Machine-learning estimates for possibly hypothetical materials (not first-principles results).

Task: estimate the ML-r²SCAN+rVV10 result for amorphous Se48Sb39Ag13 (remark: a learned potential made the glass).
Answer: density 5.81 g/cm^3

Task: estimate the ML-r²SCAN+rVV10 result for amorphous S37Ba36Te27 (remark: a learned potential made the glass).
Answer: density 4.83 g/cm^3

Task: estimate the ML-r²SCAN+rVV10 result for amorphous SiO2–B2O3–Y2O3–ZnO (63.2 mol% SiO2, 25.2 mol% B2O3, 3.9 mol% Y2O3, 7.7 mol% ZnO) (remark: a learned potential made the glass).
Answer: density 2.42 g/cm^3

Task: estimate the ML-r²SCAN result for amorphous Co61Si15Nb13B11 (remark: a learned potential made the glass).
Answer: density 7.95 g/cm^3